Approximate values from a learned model for real and hypothetical materials

[ML-r2SCAN+rVV10] ZnBe3Se4(11-20) surface (P3m1, no. 156): ionisation energy = 6.02 eV
[ML-r2SCAN meta-GGA] La3AuO6 (P2/m), (10-1) surface: ionisation energy = 5.43 eV
[ML-r2SCAN+rVV10] SiSeS(20-1) surface (C2/m, no. 12): ionisation energy = 6.14 eV
[ML-r2SCAN meta-GGA] K3TlSb2(001) surface (C2/m, no. 12): ionisation energy = 2.70 eV
[ML-r2SCAN meta-GGA] MgAl10O16(101) surface (P2/m, no. 10): ionisation energy = 7.21 eV
[ML-r2SCAN+rVV10] BAsO3Se(100) surface (P1, no. 1): ionisation energy = 6.73 eV
[ML-r2SCAN meta-GGA] RaIn2P2(10-10) surface (P6_3/mmc, no. 194): ionisation energy = 2.90 eV
[ML-r2SCAN+rVV10] Ag2BeSnTe4(001) surface (I-42m, no. 121): ionisation energy = 4.73 eV
[ML-r2SCAN+U] CuFeF5 (Pnma), (201) surface: ionisation energy = 8.30 eV
[ML-r2SCAN+rVV10] Na6O(PO4)Cl(331) surface (F-43m, no. 216): ionisation energy = 3.82 eV
[ML-r2SCAN+rVV10] TiSi2N4 (P-3m1), (0001) surface: ionisation energy = 6.31 eV
[ML-r2SCAN meta-GGA] Ni6Fe2O9 (C2/m), (310) surface: ionisation energy = 4.80 eV
[ML-r2SCAN+rVV10] C5H4N4O(10-1) surface (P2_1/c, no. 14): ionisation energy = 6.15 eV
[ML-r2SCAN+U] CdCuO2(010) surface (Cmcm, no. 63): ionisation energy = 4.89 eV
[ML-r2SCAN meta-GGA] LuMo(PO4)3(12-32) surface (R3c, no. 161): ionisation energy = 7.70 eV
[ML-r2SCAN meta-GGA] Li2HgGeSe2S2(100) surface (C2, no. 5): ionisation energy = 5.70 eV
[ML-r2SCAN+rVV10] CaHfO3(100) surface (Pm-3m, no. 221): ionisation energy = 5.20 eV
[ML-r2SCAN meta-GGA] RePOCl8(10-12) surface (P3, no. 143): ionisation energy = 6.78 eV
[ML-r2SCAN meta-GGA] CaBe2(PO4)2 (P-3c1), (01-12) surface: ionisation energy = 7.37 eV
[ML-r2SCAN+rVV10] Rb2Sr3Ti4Sn3O13F4(001) surface (I4/mmm, no. 139): ionisation energy = 2.96 eV
[ML-r2SCAN+rVV10] RbTiNbS5(210) surface (Pnma, no. 62): ionisation energy = 5.73 eV
[ML-r2SCAN meta-GGA] Na3CuSe2(11-20) surface (R-3c, no. 167): ionisation energy = 3.51 eV
[ML-r2SCAN meta-GGA] Al4Ge3O12(10-3) surface (P2/m, no. 10): ionisation energy = 7.73 eV
[ML-r2SCAN+rVV10] MgHfN2 (R-3m), (01-12) surface: ionisation energy = 4.66 eV